These calculated values have been blurred a little, so none is exact

## monoclinic HfO2 (P21/c), Sn on Hf's site next to interstitial O
approximate HSE06 hybrid DFT results
charge-state transition level (0/+) referenced to the VBM: 0.72 eV